Values estimated by a neural network for materials that may not exist (not first-principles results)

magnesium tungstate (−111) with a gold (001) overlayer / ML-r2SCAN+rVV10 with HSE06 band edges / n-type Schottky barrier: 1.1 eV